These calculated values have been blurred a little, so none is exact.

For the Ga_{i}–Mg_{Ga} pair in monoclinic Ga2O3, the complex binding energy for neutral defects (positive means attraction) expected from approximate hybrid DFT (HSE06) is 3.73 eV.
Method: approximate hybrid DFT (HSE06); property: complex binding energy for neutral defects (positive means attraction); structure: the Ge_{Si}–C_{Si} pair in diamond cubic Si; value: about -0.1 eV.
The entry for the H_{i}–V_{C} pair in 4H-SiC (P63mc) records the approximate hybrid DFT (HSE06) complex binding energy for neutral defects (positive means attraction) as 3.33 eV.
Note on the F_{i}–Sr_{Hf} pair in monoclinic HfO2 (P21/c) (remark: Sr_Hf–F_i(0) can rearrange into a lower defect; the host may rearrange around Sr_Hf–F_i(0); Sr_Hf–F_i can rearrange into a lower defect; the host may rearrange around Sr_Hf(0); the host may rearrange around F_i(0); F_i can rearrange into a lower defect): complex binding energy for neutral defects (positive means attraction) with approximate hybrid DFT (HSE06) is 1.86 eV.
Approximate hybrid DFT (HSE06) complex binding energy for neutral defects (positive means attraction) for the Nb_{Zr}–Mg_{Zr} pair in monoclinic ZrO2 (P21/c): about 2.18 eV.
The approximate hybrid DFT (HSE06) functional places the complex binding energy for neutral defects (positive means attraction) for the V_{N}–V_{Al} pair in wurtzite AlN (P63mc) (remark: v_Al can rearrange into a lower defect) at about 4.66 eV.
Within approximate hybrid DFT (HSE06), the complex binding energy for neutral defects (positive means attraction) for the N_{O}–Hf_{Al} pair in sapphire (Al2O3) comes to 4.75 eV.
For the B_{Si}–B_{Si} pair in beta-Si3N4 (remark: the host may rearrange around B_Si–B_Si(0)), approximate hybrid DFT (HSE06) gives the complex binding energy for neutral defects (positive means attraction) as about 1.13 eV.
For the complex binding energy for neutral defects (positive means attraction) of the Y_{Ti}–Mg_{Ti} pair in anatase (TiO2) (remark: the host may rearrange around Mg_Ti–Y_Ti(0)), approximate hybrid DFT (HSE06) yields 0.6 eV.
The approximate hybrid DFT (HSE06) data give the complex binding energy for neutral defects (positive means attraction) for C on O's site next to F on O's site in monoclinic HfO2 (P21/c) as 2.90 eV.
Method: approximate hybrid DFT (HSE06); property: complex binding energy for neutral defects (positive means attraction); structure: La on Zr's site next to La on Zr's site in HfZrO4 (Pc, an ordered alloy) (remark: La_Zr–La_Zr(0) has rearranged away from the named sites; the host may rearrange around La_Zr–La_Zr(0)); value: about 0.76 eV.
In the case of the H_{i}–Ge_{Ga} pair in beta-Ga2O3, the complex binding energy for neutral defects (positive means attraction) from approximate hybrid DFT (HSE06) is about 0.8 eV.
If you need the complex binding energy for neutral defects (positive means attraction) for the Y_{Hf}–N_{O} pair in HfSiO4 (I41/amd), approximate hybrid DFT (HSE06) gives 1.24 eV.
Our approximate hybrid DFT (HSE06) estimate of the complex binding energy for neutral defects (positive means attraction) for F on O's site next to La on Zr's site in HfZrO4 (Pc, an ordered alloy) is about 4.51 eV.
For B on C's site next to interstitial H in 4H-SiC (P63mc), approximate hybrid DFT (HSE06) gives the complex binding energy for neutral defects (positive means attraction) as 3.6 eV.
The value we adopt for the approximate hybrid DFT (HSE06) complex binding energy for neutral defects (positive means attraction) of the Li_{Al}–C_{N} pair in 2H-AlN (remark: C_N–Li_Al can rearrange into a lower defect) is about 1.69 eV.
Entry for the Se_{As}–Ga_{As} pair in zinc-blende GaAs: approximate hybrid DFT (HSE06) complex binding energy for neutral defects (positive means attraction) = about 1.3 eV.
The approximate hybrid DFT (HSE06) functional places the complex binding energy for neutral defects (positive means attraction) for As on N's site next to interstitial F in wurtzite GaN (P63mc) (remark: As_N–F_i can rearrange into a lower defect; F_i can rearrange into a lower defect) at about 0.68 eV.
